Estimates from a network trained on simulations for possibly hypothetical materials (not calculations)

NdAlGe2O7 (space group P2_1/c) by ML-r2SCAN → low-frequency dielectric constant 10